Approximate values from a learned model for possibly hypothetical materials (not first-principles results).

- Mg₂MnZn₂SnAu₆ (P3m1, #156): ML-r2SCAN shear modulus G 21.7 GPa